## triclinic Mg2Mn6FeNi3As8O32 (P-1)
ML-HSE06 results
estimated band gap Eg: 2.3 eV

## K2Al2SnS6 (C2/m)
ML-HSE06 results
estimated band gap Eg: 2.8 eV